Crystal & Space group & Case & Theory & Remark & (0/1+) defect level above the top of the valence band [eV] \\
\hline
Sb3InSn2Se8 & C2/m & Se vacancy & ML-r2SCAN+rVV10 with HSE06 band edges & further charges may be stable & 0.51 \\
Ag2SnTeSe2 & Cmc21 & Sb on Sn's site & ML-r2SCAN+rVV10 with HSE06 band edges & further charges may be stable & 0.27 \\